compound; symmetry; method; ρ(300 K) [μΩ·cm]
LiErPuSb2P; P4/nmm; ML-r2SCAN meta-GGA; 57